Values estimated by a neural network for real and hypothetical materials (not calculations):

We ran ML-r²SCAN+rVV10 on CaCs₄H₆ (Cm) and found that its energy separation to the next conduction band is 0.2 eV.
We ran ML-r²SCAN+rVV10 on YNaRb₇KBr₁₂ (Fm-3m) and found that its energy separation to the next conduction band is 0.3 eV.